Q: What does ML-DFT-r2SCAN give for orthorhombic Ru5Ni10Co5Ce4 [Pmmm]?
A: The estimated band gap is 0.00 eV.

Task: estimate the ML-DFT-r2SCAN result for triclinic SbBO6Te [P-1].
Answer: electronic permittivity by r2SCAN 3.92

Task: estimate the ML-DFT-r2SCAN result for a pair of Ge_Hg and Hg_Ge antisite defects in orthorhombic Ge2HgSiSe4 [Pmn2_1] (charge: 0).
Answer: energy to exchange two nearby atoms 0.42 eV

Task: estimate the ML-r2SCAN+rVV10 result for single-layer ZrNCl on a PdTe2 electrode.
Answer: unrelaxed work of separation 0.20 J/m²